Estimates, from a fitted model

For each compound: ML-estimated mean atomic volume [Å³]; ML-estimated total thermal conductivity [W/m·K]; ML-estimated θ_D [K]
BaLaFeCuO5: 13.3 3.95 390
TmV4HO12: 12.7 2.59 390
BBa2ClN2: 23 2.13 200
KBa2Nb3O10: 14.8 1.78 400
KTePdO6: 15.0 4.39 310
CoSi4BrO4: 17.1 4.15 380
NaPt4O5F: 12.0 12.9 300
P4Se5O: 25 1.57 170
Sr2Mn2Tl4Mo5O20: 16.7 1.42 250
ZrBi2: 26 12.0 210
ZrZnGe (P-6m2): 17.3 18.8 430
Pr3TiIn3Ge2: 24 1.77 270
LuAl2.96Ga0.04Pb2O8: 14.8 2.20 340
Rb2InGe2S6F: 26 0.72 210
Ca13F10H12O34Ru10: 11.8 2.75 400
RuSn5Yb: 23 8.8 220
C2PrAsO6: 13.5 2.46 340
Rb3SiTe3: 40 0.64 130
Li0.95Ag0.05I: 28 0.80 190
Sr2Mg6B2BrN7: 14.5 3.11 440
Eu2GaGe3: 24 3.07 240
ZnAsAg: 18.6 1.57 230
Co2.09Mn0.505Pd0.505Ge0.9 (Fm-3m): 12.4 22.0 350
MnNd2CaBi2Se8: 26 0.65 200
CCaFKS3: 22 1.48 280
AuH5C3SIN: 14.9 1.35 160
Na3Nb2S11: 23 1.47 240
HoHSeO5: 12.0 1.85 360
C5H3KO3S: 12.6 1.79 250
Cd2C2N2O: 16.4 1.68 200
Ca2Dy4Nb2Ge8O29: 13.3 1.87 440
Zn0.08Co0.92H4C4N2Cl2: 13.2 2.31 260